Please note that all values here are machine-learned estimates of the indicated method's results, not actual calculations or measurements. Some random noise has been added.

Entry for La at a site normally held by Si adjacent to Pd at a site normally held by Ge in SiGe: surrogate HSE06 neutral complex binding energy = 2.3 eV.
For a pair of adjacent defects in Si (Fd-3m) comprising one Au atom in an interstitial position and Ru at a site normally held by Si, the binding energy (neutral pair relative to its separate neutral parts, positive if bound) expected from surrogate HSE06 is 2.55 eV.
Within surrogate HSE06, the binding energy (neutral pair relative to its separate neutral parts, positive if bound) for a single W atom replacing Si directly beside Ca at a site normally held by Ge in SiGe, ordered as zinc blende (the real alloy is random) comes to 2.22 eV.
We report the surrogate HSE06 binding energy (cost of moving the two defects far apart, all species neutral) for substitutional Br on the As site paired with S occupying one As site at nearest-neighbour distance in zinc-blende GaAs as -0.1 eV.
Within the surrogate HSE06 approximation, the neutral-interstitial binding energy for the P2V cluster in germanium after capturing the O_i defect takes the value about 1.9 eV.
For reference, the surrogate r2SCAN interface segregation energy (referenced to the dopant inside the semiconductor, negative if the best interface site attracts it) for interstitial Ta at the interface that Ge(001) forms with ScB2 (remark: an idealized interface) is about -2.4 eV.
The predicted interfacial work of separation (both surfaces relaxed, impurity retained by the one that binds it more strongly) for Au(111) on zircon-type YVO4(100) with B at 0.92 monolayer coverage trapped beneath the film (remark: this method failed a lab check: a work of adhesion's change between two substrates), using surrogate r2SCAN+rVV10, is 1.03 J/m2.
Based on surrogate HSE06, the neutral complex binding energy for a complex of As occupying one O site and an interstitial Pd atom at nearest-neighbour separation in tetragonal SrTiO3 is estimated at 3.3 eV.
Result for the Sn(100)-on-Mo-ended CuAl2-type Mo2B(001) interface carrying 13.1 atoms of H per square nanometre (remark: this method has passed no lab check, and failed one on pairs that react), surrogate r2SCAN+rVV10 level, work of separation (relaxed separated slabs minus the joined interface, per unit area, with the impurity on its preferred side): about 1.01 J/m².
Method: surrogate r2SCAN; property: work of adhesion (energy per area to part the interface into relaxed surfaces, leaving the impurity where the energy is lower); structure: Sb(0001) on K2NiF4-type Sr2TiO4(001) with C impurities at 4.2e14 cm⁻² between them (remark: not checked against measurements); value: 0.50 J/m2.
Q: What is the surrogate HSE06 neutral complex binding energy for monolayer WSe2 containing an added B atom on top of the layer and a single Li adatom as nearest neighbours? A: about 1.5 eV.
The entry for the Ta(110)-on-molybdenum disilicide-type MoSi2(001) interface carrying an amount of Mn equivalent to 0.58 ML (remark: this method has passed no lab check, and failed one on pairs that react) records the surrogate r2SCAN+rVV10 work of separation as 5.0 J/m2.
Question: For one H atom in an interstitial position and a single Na atom replacing Sn in adjacent positions in the SnO (P4/nmm) lattice, what is the pair dissociation energy (energy needed to split the neutral pair into isolated neutral defects) in surrogate HSE06? Answer: 1.41 eV.
